Estimates for ideal, clean interfaces

[ML-predicted r²SCAN+rVV10] Ru(0001) [P6₃/mmc]/Pd(110) [Fm3̄m]: work per unit area to separate the interface into two free surfaces = 3.96 J/m²
[ML-predicted r²SCAN+rVV10] MnBi(101̄0) [P6₃/mmc]/In(110) [I4/mmm]: work per unit area to separate the interface into two free surfaces = 1.01 J/m²
[ML-predicted r²SCAN+rVV10] MgAu(111) [Pm3̄m]/HfRu(111) [Pm3̄m]: work per unit area to separate the interface into two free surfaces = 4.09 J/m²
[ML-predicted r²SCAN+rVV10] Pnnm PtGe2(110) on Pm-3m SrMg(100): work per unit area to separate the interface into two free surfaces = 2.21 J/m²
[ML-predicted r²SCAN+rVV10] BaNb₄O₆(001) [P4/mmm]/GeTe(100) [Fm3̄m] (remark: this method failed a lab check: work of separation): work per unit area to separate the interface into two free surfaces = 1.05 J/m²
[ML-predicted r²SCAN+rVV10] Y₂BiO₂(101) [I4/mmm]/VNi₃(001) [I4/mmm]: work per unit area to separate the interface into two free surfaces = 2.17 J/m²
[ML-predicted r²SCAN+rVV10] PdGe(011) [Pnma]/YSi₂(001) [I4₁/amd]: work per unit area to separate the interface into two free surfaces = 1.77 J/m²
[ML-predicted r²SCAN+rVV10] Ba(110) on anti-CdI2-structured Ta₂C(0001) (remark: this method has passed no lab check, and failed one on pairs that react): reversible work per unit area to separate the interface into two free surfaces = 1.88 J/m²
[ML-predicted r²SCAN+rVV10] Hf(0001) [P6₃/mmc]/TiGe₂(010) [Fddd]: work per unit area to separate the interface into two free surfaces = 3.43 J/m²
[ML-predicted r²SCAN+rVV10] Nb(111) [Im3̄m]/Nb₃Au(111) [Pm3̄n]: work per unit area to separate the interface into two free surfaces = 4.18 J/m²
[ML-predicted r²SCAN+rVV10] Th(100) [Fm3̄m]/MgI₂(0001) [P3̄m1] (remark: this method failed a lab check: work of separation): work per unit area to separate the interface into two free surfaces = 0.33 J/m²
[ML-predicted r²SCAN+rVV10] Co₂FeAl(110) [Fm3̄m]/MnPd(110) [P4/mmm]: work per unit area to separate the interface into two free surfaces = 3.79 J/m²
[ML-predicted r²SCAN+rVV10] Sm₂O₂S(0001) [P3̄m1]/BiVO₄(110) [C2/c]: work per unit area to separate the interface into two free surfaces = 0.89 J/m²
[ML-predicted r²SCAN+rVV10] FeNi₃(100) [Pm3̄m]/Re(0001) [P6₃/mmc]: work per unit area to separate the interface into two free surfaces = 5.7 J/m²
[ML-predicted r²SCAN+rVV10] Ir(100) [Fm3̄m]/BaNiO₃(101̄0) [P6₃/mmc] (remark: this method failed a lab check: work of separation): work per unit area to separate the interface into two free surfaces = 0.67 J/m²
[ML-predicted r²SCAN+rVV10] TiN(001) on CeO2(111) (fluorite structure) (remark: this method failed a lab check: a work of adhesion's change between two substrates): reversible work per unit area to separate the interface into two free surfaces = 1.61 J/m²
[ML-predicted r²SCAN+rVV10] HfIr₃(110) [Pm3̄m]/MgF₂(101) [P4₂/mnm] (remark: this method failed a lab check: work of separation): work per unit area to separate the interface into two free surfaces = 1.06 J/m²
[ML-predicted r²SCAN+rVV10] P4/mbm Hf3Ge2(110) on Fm-3m Rb2TeCl6(110) (remark: this method failed a lab check: work of separation): work per unit area to separate the interface into two free surfaces = 1.75 J/m²
[ML-predicted r²SCAN+rVV10] ZrN(100) [Fm3̄m]/Ho₂O₃(100) [Ia3̄] (remark: this method failed a lab check: work of separation): work per unit area to separate the interface into two free surfaces = 1.48 J/m²
[ML-predicted r²SCAN+rVV10] PtSi(101) [Pnma]/PdSi(011) [Pnma]: work per unit area to separate the interface into two free surfaces = 2.33 J/m²
[ML-predicted r²SCAN+rVV10] Co₂FeAl(100) [Fm3̄m]/La₄Ti₃O₁₂(0001) [R3̄] (remark: this method failed a lab check: work of separation): work per unit area to separate the interface into two free surfaces = 1.41 J/m²
[ML-predicted r²SCAN+rVV10] HfSi(110) [Pnma]/InF₃(101̄4) [R3̄c] (remark: this method failed a lab check: work of separation): work per unit area to separate the interface into two free surfaces = 2.06 J/m²
[ML-predicted r²SCAN+rVV10] Pa(110) [I4/mmm]/Ta(110) [Im3̄m]: work per unit area to separate the interface into two free surfaces = 4.03 J/m²
[ML-predicted r²SCAN+rVV10] TiN(001) on wurtzite-structured AlN(101̄0) (remark: this method failed its lab check): reversible work per unit area to separate the interface into two free surfaces = 1.62 J/m²